ML-r²SCAN+rVV10 predicts that the cesium lithium hydride Cs3LiH4 (No. 1) has a rigidity modulus of 6.1 GPa.

ML-r²SCAN+rVV10 gives P-3m1 MgCl2(0001)/Pm-3m KMgF3(100) (remark: this method failed a lab check) a work of separation of 0.21 J m-2.

ML-r²SCAN gives a dilute Al impurity in Bi (No. 227) an impurity solution energy relative to its pure element of 0.58 eV.

ML-r²SCAN+rVV10 gives the PtS2 monolayer/Ru(10-10) interface a work of separation without relaxation of 3.37 J m-2.

ML-r²SCAN+rVV10 predicts that non-crystalline 37.1SnO2–29.2TiO2–12.4In2O3–21.3HfO2 (mol%) (remark: a learned potential made the glass) has an E_form of -2.59 eV/atom.

ML-r²SCAN+rVV10 predicts that Pnma BaCu2Se2(101)/P63/m Si3N4(10-10) (remark: this method failed a lab check) has a work of separation of 1.51 J m-2.

ML-r²SCAN gives intermetallic Sc2ZrCd(103) (No. 123) a work function φ of 3.62 eV.

ML-r²SCAN with HSE06 band edges gives the WP2/ZnO(0001) interface (remark: this method failed a lab check) a Schottky barrier height for electrons of -0.24 eV.

ML-r²SCAN predicts that a (001)-oriented surface of bismuth titanium oxide Bi2Ti2O7 (No. 12) (from the bulk band edges) has an ionization potential of 5.29 eV.

ML-HSE gives the strontium lanthanum fluoride Sr2LaF8 (No. 71) an estimated E_g of 0.70 eV.

ML-r²SCAN+rVV10 gives Fm-3m ScAs(100) on F-43m InP(111)B (remark: this method failed a lab check) a work of separation of 1.09 J m-2.

an ML model of a dielectric-dependent hybrid + SOC predicts that Sr0.5Pb0.5Sn0.75Ti0.25O3/SrZr0.5Sn0.5O3 on LaScO3(001) (remark: this method failed a lab check) has a conduction band offset (second layer relative to the first layer) of 1.64 eV.

ML-r²SCAN predicts that a (10-10)-oriented surface of tantalum boride TaB2 (No. 191) has a specific surface energy of 2.47 J m-2.

ML-r²SCAN gives the (010) surface of Na3Y4AgSe2S6 (P21/c) an ionization potential of 4.92 eV.

ML-r²SCAN+rVV10 gives the gallium bromide GaBr3 (No. 13) a bulk modulus of 10.4 GPa.

ML-r²SCAN gives a (20-21)-oriented surface of tantalum vanadium nitride TaVN2 (No. 187) a work function φ of 3.83 eV.